Neural-network predictions (not simulated directly):

Task: estimate the ML-r²SCAN result for CaSi₂ in contact with GaAs(110).
Answer: interface energy -0.3 J/m²

Q: What does ML-r²SCAN give for ScAg₄ in contact with AlGaAs₂(001)?
A: The interface energy is 0.3 J/m².

Task: estimate the ML-r²SCAN result for Zr2Si on CdZnTe2(110).
Answer: interface energy 0.7 J/m²

Task: estimate the ML-r²SCAN result for ErAs in contact with AlGaN₂(10-10).
Answer: interface energy 1.5 J/m²

Task: estimate the ML-r²SCAN result for PdBi₂ in contact with CdZnTe₂(110).
Answer: interface energy 0.5 J/m²

Q: What does ML-r²SCAN give for Sb in contact with AlGaAs₂(001)?
A: The interface energy is 0.7 J/m².

Q: What does ML-r²SCAN give for VCoSi in contact with AlP(001)?
A: The interface energy is 1.8 J/m².

Task: estimate the ML-r²SCAN result for ScAs in contact with Ga₂AsSb(110).
Answer: interface energy 0.9 J/m²

Q: What does ML-r²SCAN give for Pd₂Si in contact with AlSb(001)?
A: The interface energy is 0.5 J/m².

Task: estimate the ML-r²SCAN result for ScCo in contact with InAs(100).
Answer: interface energy -0.2 J/m²

Q: What does ML-r²SCAN give for CuTe in contact with InGaP₂(001)?
A: The interface energy is 0.4 J/m².

Task: estimate the ML-r²SCAN result for Ru in contact with O-terminated diamond(100).
Answer: interface energy 0.8 J/m²

Q: What does ML-r²SCAN give for NbCr2 on Ge(001)?
A: The interface energy is 0.7 J/m².

Task: estimate the ML-r²SCAN result for Ti₂Pd₃ in contact with InAs(110).
Answer: interface energy 0.3 J/m²

Task: estimate the ML-r²SCAN result for ScPd2Ga on β-Ga2O3(001).
Answer: interface energy -0.7 J/m²

Q: What does ML-r²SCAN give for V on ZnSe(001)?
A: The interface energy is 0.5 J/m².

Task: estimate the ML-r²SCAN result for RhSi in contact with Cd₂SeTe(001).
Answer: interface energy 1.3 J/m²

Q: What does ML-r²SCAN give for Zr₆FeAl₂ in contact with BAs(110)?
A: The interface energy is -0.2 J/m².

Q: What does ML-r²SCAN give for Zr5Ge3 on InGaAs2(001)?
A: The interface energy is -0.1 J/m².

Task: estimate the ML-r²SCAN result for YCu2 on CdS(0001).
Answer: interface energy -1.9 J/m²

Task: estimate the ML-r²SCAN result for TaV₂ in contact with Ga₂AsP(001).
Answer: interface energy 0.1 J/m²

Q: What does ML-r²SCAN give for YAs in contact with ZnO(000-1)?
A: The interface energy is -1.8 J/m².

Q: What does ML-r²SCAN give for YNi in contact with AlAs(001)?
A: The interface energy is -0.8 J/m².

Q: What does ML-r²SCAN give for Pd₂B in contact with Ge(111)?
A: The interface energy is 0.2 J/m².

Task: estimate the ML-r²SCAN result for TiCu on GaSb(110).
Answer: interface energy 0.2 J/m²

Task: estimate the ML-r²SCAN result for VB in contact with Ga₂AsP(001).
Answer: interface energy 2.0 J/m²

Q: What does ML-r²SCAN give for YRh₅ in contact with AlN(0001)?
A: The interface energy is 1.1 J/m².

Q: What does ML-r²SCAN give for AuCu₃ in contact with AlSb(110)?
A: The interface energy is 0.6 J/m².

Q: What does ML-r²SCAN give for V in contact with BAs(110)?
A: The interface energy is 0.5 J/m².

Q: What does ML-r²SCAN give for Mg₂Er in contact with GaN(0001)?
A: The interface energy is -1.2 J/m².

Task: estimate the ML-r²SCAN result for Ni₃Sn₄ in contact with 3C-SiC(100).
Answer: interface energy 1.7 J/m²

Q: What does ML-r²SCAN give for AuIn₂ in contact with AlGaAs₂(110)?
A: The interface energy is 0.8 J/m².